Predictions of a model fitted to DFT for real and hypothetical materials (not simulated directly):

Formula & Space group & Theory & Result \\
\hline
rhombohedral Gd2 Mo17 & R3̄m, no. 166 & ML-r2SCAN & single-crystal elastic constant C11 331 GPa \\
I41/a CaMoO4(001) on P-3m1 SrMg2Sb2(0001) & - & ML-r²SCAN+rVV10 with HSE06 band edges & conduction band offset of CaMoO₄ with respect to SrMg₂Sb₂ -0.9 eV \\
orthorhombic B7 F1 Y3 & Cmcm, no. 63 & ML-r2SCAN & reflectivity at 550 nm 36 % \\
tetragonal Au4 Mn1 Zn3 & P4/mmm, no. 123 & ML-r2SCAN & ρ × λ (best axis) 9 ×10⁻¹⁶ Ω m² \\
monoclinic Ag1 F3 H6 Ir4 Se6 & Cc, no. 9 & ML-r2SCAN & energy offset ΔE to the next same-spin valence band 0.06 eV \\
TbLuZn2Cu2Te6 & R3 & ML-r²SCAN+rVV10 shifted to the HSE06 gap & direct absorption onset at α = 10 μm⁻¹ 2.5 eV \\
tetragonal As1 In1 Mg1 & I4₁/a, no. 88 & ML-r²SCAN+rVV10 & hole eff. mass (c direction) 0.3 m0 \\
triclinic Al12 Cr9 O45 Ra3 Tl3 Y4 & P1̄, no. 2 & ML-r²SCAN+rVV10 & crystal density 6.2 g/cm^3 \\